These calculated values have been blurred a little, so none is exact

bulk 2H-WSe₂, magnesium hopping between interstitial positions, doubly positive
functional: approximate DFT-r2SCAN
(0 0 1) in-plane migration barrier: 0.46 eV

4H-SiC, diffusion of the Se_Si-V_Si complex, singly positive, unpaired electrons: 1
functional: approximate DFT-HSE06
(0 0 1) in-plane migration barrier: 6.41 eV

monoclinic ZrO2 (P21/c), Al on Zr's site next to Ga on Zr's site
functional: approximate DFT-HSE06
association energy (energy released on pairing) for Al_Zr⁻¹ + Ga_Zr⁻¹ ⇌ (Al_Zr-Ga_Zr)⁻²: 0.32 eV

α-quartz SiO₂, sulfur replacing oxygen (S_O)
functional: approximate DFT-HSE06
(+1/0) donor level above the valence band: 1.68 eV

zinc-blende InP (F-43m), O on P's site next to interstitial H
functional: approximate DFT-HSE06
association energy (energy released on pairing) for Fermi energy at the valence band edge: 0.42 eV

Cu₂O (#224), pair made of chlorine replacing oxygen and chlorine replacing oxygen (Cl_O–Cl_O)
functional: approximate DFT-HSE06
remark: the host may rearrange around Cl_O(-1)
association energy (energy released on pairing) for Cl_O⁻¹ + Cl_O⁰ ⇌ (Cl_O-Cl_O)⁻¹: 1.48 eV

wurtzite BeO, cobalt hopping between interstitial positions, net charge 0, unpaired electrons: 1
functional: approximate DFT-r2SCAN
(0 0 1) in-plane migration barrier: 0.37 eV

zinc-blende AlAs, cobalt hopping between interstitial positions, singly positive, unpaired electrons: 2
functional: approximate DFT-HSE06
migration barrier in all three dimensions: 1.24 eV

diamond cubic Si, pair made of a substitutional arsenic atom and a substitutional phosphorus atom (As_Si–P_Si)
functional: approximate DFT-HSE06
association energy (energy released on pairing) for As_Si⁺¹ + P_Si⁺¹ + e⁻ ⇌ (As_Si-P_Si)⁺¹: -0.14 eV

wurtzite ZnO, pair made of an oxygen vacancy and an oxygen vacancy (V_O–V_O)
functional: approximate DFT-HSE06
remark: v_O–v_O(+4) may not be converged
association energy (energy released on pairing) for Fermi energy at the valence band edge: -1.56 eV

c-BN, pair made of silicon replacing boron and silicon replacing boron (Si_B–Si_B)
functional: approximate DFT-HSE06
association energy (energy released on pairing) for Fermi energy at mid-gap: -0.72 eV

monoclinic HfO₂, pair made of lanthanum replacing hafnium and yttrium replacing hafnium (La_Hf–Y_Hf)
functional: approximate DFT-HSE06
remark: the host may rearrange around La_Hf–Y_Hf(+1); a lower state of La_Hf–Y_Hf(+1) may be missing; the host may rearrange around La_Hf(+1)
association energy (energy released on pairing) for La_Hf⁺¹ + Y_Hf⁰ ⇌ (La_Hf-Y_Hf)⁺¹: 1.26 eV

fcc Ir, diffusion of the Ti_Ir-V_Ir complex
functional: approximate DFT-r2SCAN
migration barrier in all three dimensions: 2.22 eV

bixbyite In₂O₃ (#206), pair made of zirconium replacing indium and the oxygen self-interstitial (Zr_In–Oᵢ)
functional: approximate DFT-HSE06
association energy (energy released on pairing) for Zr_In⁺¹ + Oᵢ⁰ ⇌ (Zr_In-Oᵢ)⁺¹: 0.8 eV

2H-AlN, pair made of beryllium replacing aluminum and silicon replacing aluminum (Be_Al–Si_Al)
functional: approximate DFT-HSE06
association energy (energy released on pairing) for Be_Al⁻¹ + Si_Al⁺¹ ⇌ (Be_Al-Si_Al)⁰: 0.67 eV

CuAu-type In₀.₅Ga₀.₅As, pair made of silicon replacing gallium and zinc replacing gallium (Si_Ga–Zn_Ga), chemically ordered alloy
functional: approximate DFT-HSE06
association energy (energy released on pairing) for neutral pair from neutral constituents: 0.25 eV

α-Ge, pair made of a substitutional indium atom and interstitial fluorine (In_Ge–Fᵢ)
functional: approximate DFT-HSE06
association energy (energy released on pairing) for Fermi energy at the conduction band edge: -0.54 eV

alpha-Al₂O₃ (#167), pair made of gallium replacing aluminum and the oxygen self-interstitial (Ga_Al–Oᵢ)
functional: approximate DFT-HSE06
(+1/0) donor level above the valence band: 1.07 eV

bixbyite Y₂O₃, pair made of fluorine replacing oxygen and silicon replacing yttrium (F_O–Si_Y)
functional: approximate DFT-HSE06
(+3/+2) triple donor level above the valence band: 0.02 eV

zircon-type ZrSiO₄, pair made of a zirconium vacancy and interstitial hydrogen (V_Zr–Hᵢ)
functional: approximate DFT-HSE06
remark: the host may rearrange around v_Zr–H_i(+2); a lower state of v_Zr–H_i(+2) may be missing; the host may rearrange around v_Zr(+1); a lower state of v_Zr(+1) may be missing
association energy (energy released on pairing) for V_Zr⁺¹ + Hᵢ⁺¹ ⇌ (V_Zr-Hᵢ)⁺²: 1.54 eV

2H-MoS₂, pair made of chlorine replacing sulfur and tantalum replacing molybdenum (Cl_S–Ta_Mo)
functional: approximate DFT-HSE06
association energy (energy released on pairing) for neutral pair from neutral constituents: 1.4 eV

β-Si3N4 (P63/m), Si on N's site
functional: approximate DFT-HSE06
(+1/-1) transition level above the valence band: 3.16 eV

hexagonal GaN, pair made of calcium replacing gallium and a gallium vacancy (Ca_Ga–V_Ga)
functional: approximate DFT-HSE06
remark: the host may rearrange around Ca_Ga–v_Ga(0); Ca_Ga–v_Ga can rearrange into a lower defect
association energy (energy released on pairing) for neutral pair from neutral constituents: 1.82 eV

hexagonal La₂O₃ (#164), pair made of aluminum replacing lanthanum and interstitial hydrogen (Al_La–Hᵢ)
functional: approximate DFT-HSE06
association energy (energy released on pairing) for Al_La⁰ + Hᵢ⁻¹ ⇌ (Al_La-Hᵢ)⁻¹: 0.18 eV

ZnS (F-43m), P migration by the interstitial mechanism, zinc-blende, charge -1
functional: approximate DFT-r2SCAN
migration barrier in all three dimensions: 0.89 eV

cassiterite (SnO₂), pair made of interstitial hydrogen and interstitial hydrogen (Hᵢ–Hᵢ)
functional: approximate DFT-HSE06
association energy (energy released on pairing) for Fermi energy at mid-gap: -0.17 eV

sinoite (Si₂N₂O), pair made of aluminum replacing silicon and interstitial hydrogen (Al_Si–Hᵢ)
functional: approximate DFT-HSE06
(0/-2) transition level above the valence band: 4.97 eV

beta-Ga₂O₃ (#12), pair made of chlorine replacing oxygen and iron replacing gallium (Cl_O–Fe_Ga)
functional: approximate DFT-HSE06
association energy (energy released on pairing) for Cl_O⁺¹ + Fe_Ga⁻¹ ⇌ (Cl_O-Fe_Ga)⁰: 1.09 eV

InGaZnO₄ (#10), pair made of lithium replacing zinc and lithium replacing zinc (Li_Zn–Li_Zn), chemically ordered alloy
functional: approximate DFT-HSE06
remark: the host may rearrange around Li_Zn–Li_Zn(0)
association energy (energy released on pairing) for Li_Zn⁰ + Li_Zn⁰ ⇌ (Li_Zn-Li_Zn)⁰: 0 eV

rutile TiO₂ (#136), pair made of gallium replacing titanium and an oxygen vacancy (Ga_Ti–V_O)
functional: approximate DFT-HSE06
remark: sensitive to the host's soft mode
association energy (energy released on pairing) for Ga_Ti⁻¹ + V_O⁺¹ ⇌ (Ga_Ti-V_O)⁰: 0.3 eV

cubic Sc2O3 (Ia-3), F on O's site next to F on O's site
functional: approximate DFT-HSE06
(-1/-2) double acceptor level above the valence band: 5.15 eV

HfSiO₄ (#141), pair made of aluminum replacing silicon and yttrium replacing hafnium (Al_Si–Y_Hf)
functional: approximate DFT-HSE06
remark: the host may rearrange around Al_Si–Y_Hf(+1)
(+1/-1) transition level above the valence band: 0.23 eV